Surrogate-model predictions

According to ML-estimated r2SCAN, Mo on interstitial sites, q = +6 in monoclinic ZrO2 has a hopping barrier for long-range diffusion of 2.29 eV.